crystal & space group & method & result \\
\hline
tetragonal Pt12AuGa3 & P4/mmm, no. 123 & ML-r²SCAN & least unscreened plasma energy over polarisations 3.4 eV \\
tetragonal Ba3Sc2O5I2 & I4/mmm, no. 139 & ML-r²SCAN+SOC & valence spin splitting coefficient α 0.000 eV Å \\
monoclinic CuZrF6 & C2/m, no. 12 & ML-r²SCAN & vibrational free energy (600 K) -105 meV/atom \\
orthorhombic TmSI & Pmmn, no. 59 & ML-r²SCAN+rVV10 & distance to the next conduction band 0.0 eV \\